Wherever a method is named below, the value is a machine-learned estimate of what it would give, not a calculation or measurement. Some random noise has been added.

For reference, the estimated r2SCAN meta-GGA work of adhesion (energy per area to part the interface into relaxed surfaces, leaving the impurity where the energy is lower) for the interface between CuZn(110) and Ni₂Si(210) containing Mn impurities at 1.2e15 cm⁻² (remark: not checked against measurements) is 3.0 J m-2.
The binding energy (positive if they attract) (between neutral defects) that estimated HSE06 hybrid DFT assigns to the complex formed by a zirconium interstitial defect and silicon incorporated on the selenium sublattice in zinc-blende ZnSe (F-43m) is 3.7 eV.
Entry for In(101) on V-terminated VB₂(0001) with 7.2 atoms of O per square nanometre trapped beneath the film (remark: this method has passed no lab check, and failed one on pairs that react): estimated r2SCAN+rVV10 work of separation (relaxed separated slabs minus the joined interface, per unit area, with the impurity on its preferred side) = 1.4 J m-2.
Our estimated r2SCAN+rVV10 estimate of the relaxed separation energy per unit area for Ta(110) in contact with TiN(001) across an interface containing F at an areal density of 9.0 nm^-2 (remark: this method has passed no lab check, and failed one on pairs that react) is about 1.1 J m-2.
With exchange and correlation described by estimated HSE06 hybrid DFT, the binding energy (positive if they attract) (between neutral defects) for the Va_O-Ni_Al associate in θ-aluminum oxide (C2/m, No. 12) is 2.4 eV.
What does estimated r2SCAN meta-GGA give for the dopant segregation energy of interstitial vanadium at the interface of a-Mg₀.₈Al₀.₂O₁.₁ on Si(100) (remark: an idealized interface; a learned potential made the glass)? 0.76 eV.
Density functional theory with estimated r2SCAN meta-GGA puts the film-substrate work of separation (including relaxation, with the impurity remaining on the surface where it is more stable) for Ru(0001)/BiOCl(001) with a sheet density of 7.9e14 Mg atoms per cm² between film and substrate (remark: not checked against measurements) at 0.7 J m-2.
The estimated HSE06 hybrid DFT data give the binding energy (positive if they attract) (between neutral defects) for Ni on Si's site next to interstitial Ta in diamond cubic Si (Fd-3m) as 2.52 eV.
